Approximate values: calculated results with some random noise added.

When an Ir(110) contact on ScAl$_3$N$_4$(010) [wurtzite (11-20)] (remark: this method failed a lab check: a barrier's change between two metals on one substrate) is treated with approximate r2SCAN+rVV10 with HSE06 band edges, the Φ$_{Bp}$ is 2.08 eV.
Modelling the YCu$_5$/AlN(10$\bar{1}$0) contact (remark: this method failed its lab check) with approximate r2SCAN with HSE06 band edges, one finds that the Φ$_{Bp}$ is 3.4 eV.
Applied to monolayer Sb2Te3 on Pb(111) (remark: this method failed a lab check: a barrier's change between two contacts, against spectra), approximate r2SCAN+rVV10 with HSE06 band edges gives the Φ$_{Bp}$ as about 1.33 eV.
The approximate r2SCAN+rVV10 with HSE06 band edges number for the Φ$_{Bp}$ of a V$_8$N(100) contact on Zn$_2$SiO$_4$(11$\bar{2}$0) (remark: this method failed a lab check: a barrier's change between two metals on one substrate) is about 3.5 eV.
For a TaSi$_2$(0001) contact on WS$_2$(0001) (remark: this method failed a lab check: a barrier's change between two metals on one substrate), the Φ$_{Bp}$ expected from approximate r2SCAN+rVV10 with HSE06 band edges is 0.96 eV.
The approximate r2SCAN+rVV10 with HSE06 band edges prediction for the Φ$_{Bp}$ of a W$_2$C(101) contact on Cs$_2$SnCl$_6$(111) (remark: this method failed a lab check: a barrier's change between two metals on one substrate) is 3.98 eV.
The predicted Φ$_{Bp}$ for a Ti(10$\bar{1}$0) contact on CdAs$_2$(110) (remark: this method failed a lab check: a barrier's change between two metals on one substrate), using approximate r2SCAN+rVV10 with HSE06 band edges, is about 0.33 eV.
Approximate r2SCAN with HSE06 band edges puts the Φ$_{Bp}$ for a crystalline WN gate electrode on amorphous Al$_2$O$_3$ (remark: a learned potential made the glass; doubtful) at 3.36 eV.
The approximate r2SCAN+rVV10 with HSE06 band edges result for the Φ$_{Bp}$ of P63/mmc Ru(0001) on Fm-3m ZrO2(111) (remark: this method failed a lab check: a barrier's change between two metals on one substrate) is about 3.45 eV.
